We used a machine-learned model to estimate what the named method would give for every value below; these are not calculations or measurements. Some random noise has been added.

Using estimated HSE06, we find that the binding energy of the added interstitial for a vacant site bordered by two N in substitutional positions in germanium with one Ti atom in an interstitial position attached (remark: all defects neutral) is about 3.68 eV.
For the defect-defect binding energy for H at a site normally held by N and one Hf atom in an interstitial position side by side in bulk hexagonal BN (remark: all defects neutral), the estimated HSE06 value is 4.19 eV.
The estimated r2SCAN data give the segregation energy (energy change on moving the dopant from inside the semiconductor to its most stable interface site) for the Si-on-Ge substitution at the Ge(001) face beneath a layer of amorphous Al0.8Y0.2O1.5 (remark: an idealized interface; a learned potential made the glass) as -1.79 eV.
Estimated HSE06 puts the pair dissociation energy (energy needed to split the neutral pair into isolated neutral defects) for the nearest-neighbour configuration of Fe substituting for Ge and the Mn_i defect in SiGe, ordered as zinc blende (the real alloy is random) at 1.85 eV.
For Fe at an interstitial site where amorphous Y0.6B0.4O1.5 meets Si(001) (remark: an idealized interface; a learned potential made the glass), the segregation energy (dopant energy at the best interface site minus that inside the semiconductor) at the estimated r2SCAN level of theory is 0.27 eV.
Checked the estimated HSE06 association energy (energy released on pairing, with all species neutral) for Y on the Ge sublattice paired with one Sb atom in place of a host Ge atom at nearest-neighbour distance in Ge (Fd-3m) and got 1.81 eV.
For reference, the estimated r2SCAN+rVV10 interfacial work of separation (both surfaces relaxed, impurity retained by the one that binds it more strongly) for Rh(111) in contact with SiO2(101) (α-cristobalite structure) across an interface containing 9.8e14 O atoms per square centimetre (remark: this method failed a lab check: a work of adhesion's change between two substrates) is 0.4 J/m².
What does estimated r2SCAN give for the relaxed work of separation (impurity left on the energetically preferred surface) of the interface between Ag(001) and WSi2(001) (molybdenum disilicide structure) containing B at 0.73 monolayer coverage (remark: not checked against measurements)? 1.2 J/m2.
